Machine-learning estimates, not calculations

We ran ML-r2SCAN+rVV10 on cubic Ge (100) covered by tetragonal VNi₃ (001) (remark: this method failed a lab check: work of separation) and found that its interfacial work of separation is 2.94 J m⁻².
We ran ML-r2SCAN+rVV10 on rhombohedral InF₃ (0001) covered by bcc Mo (111) (remark: this method failed a lab check: work of separation) and found that its interfacial work of separation is 1.58 J m⁻².
When L10 MnPt (110) covered by tetragonal MoSi₂ (110) is calculated with ML-r2SCAN+rVV10, the interfacial work of separation is 3.68 J m⁻².
When Fm-3m YH2(111) on P6/mmm ScB2(0001) is calculated with ML-r2SCAN+rVV10, the interfacial work of separation is 3.41 J m⁻².
When orthorhombic Rb₂P₃ (111) covered by hexagonal Pt₂Si₃ (0001) is calculated with ML-r2SCAN+rVV10 (remark: this method failed a lab check: work of separation), the interfacial work of separation is 0.98 J m⁻².
When tetragonal Ba₂SnO₄ (001) covered by brownmillerite Ba₂In₂O₅ (100) is calculated with ML-r2SCAN+rVV10, the interfacial work of separation is 1.16 J m⁻².
We ran ML-r2SCAN+rVV10 on orthorhombic YCuS₂ (100) covered by rhombohedral TlBiS₂ (011̄2) and found that its interfacial work of separation is 0.62 J m⁻².
When Pm-3m YAg(110) on F-43m ThNiSn(110) is calculated with ML-r2SCAN+rVV10 (remark: this method failed a lab check: work of separation), the interfacial work of separation is 2.26 J m⁻².
We ran ML-r2SCAN+rVV10 on P63/mmc Re(10-10) on P-3m1 Ge2As2Te5(0001) (remark: this method failed a lab check: work of separation) and found that its interfacial work of separation is 1.81 J m⁻².
When cubic ZrN (100) covered by L10 MnPt (110) is calculated with ML-r2SCAN+rVV10, the interfacial work of separation is 2.34 J m⁻².
When I4/mmm TiGa3(101) on P63/mmc Ti2GaC(0001) is calculated with ML-r2SCAN+rVV10, the interfacial work of separation is 3.76 J m⁻².
When rhombohedral Bi₄Se₃ (0001) covered by orthorhombic Pt₃Ge₂ (001) is calculated with ML-r2SCAN+rVV10, the interfacial work of separation is 0.77 J m⁻².